# Learned estimates of DFT results for known or invented materials (not simulated directly)

| Formula | Symmetry | Case | Method | Remark | Result |
|---|---|---|---|---|---|
| tetragonal Gd$_2$KO$_5$Se$_2$Ti$_2$ | P4/mmm | - | ML-HSE06 | - | predicted E$_{gap}$ 0.30 eV |
| triclinic C$_{10}$H$_{10}$CuN$_2$O$_6$S$_2$ | P$\bar{1}$ | - | ML-r²SCAN+rVV10 | - | hole effective mass m$_h$* 12.4 m0 |
| tetragonal As$_2$Te | I4$_1$22 | - | ML-optB86b-vdW | - | predicted E$_{gap}$ 0.06 eV |
| K$_2$PdCl$_6$ (111) covered by Ba$_2$ZnN$_2$ (101) | - | - | ML-r²SCAN+rVV10 with HSE06 band edges | - | VBM of Ba$_2$ZnN$_2$ relative to K$_2$PdCl$_6$ 1.37 eV |
| InAs (110)/Pd$_5$B$_2$ interface | - | - | ML-r2SCAN | - | interface energy per unit area 0.47 J/m2 |
| tetragonal indium | I4/mmm | dilute Ge solute | ML-r2SCAN | - | solution energy E$_{sol}$ (elemental solute reference) 0.75 eV |
| tetragonal Ag$_3$Mg$_4$ | I4/mmm | interstitial silver diffusion, path: the easiest | ML-r²SCAN on a learned potential's paths | - | migration barrier 0.15 eV |
| melt-quenched amorphous La$_{0.56}$Hf$_{0.18}$Si$_{0.15}$Ti$_{0.11}$O$_{1.72}$ | - | - | ML-r²SCAN+rVV10 | a learned potential made the glass | density ρ 6.12 g/cm³ |
| orthorhombic InLaSe$_2$ | Pmc2$_1$ | - | ML-HSE06+D3 | - | predicted E$_{gap}$ 0.43 eV |
| HeMn2FeSiGe5 | C2 | - | ML-r2SCAN | without LO-TO splitting | ω$_{max}$(Γ) 441 cm^-1 |
| LaTi3Y3 | P21/m | - | ML-r2SCAN | - | plasma frequency 1.51 eV |
| NbN (100) contact to monolayer GaTe | - | - | ML-r²SCAN+rVV10 | - | rigid work of separation 0.86 J/m2 |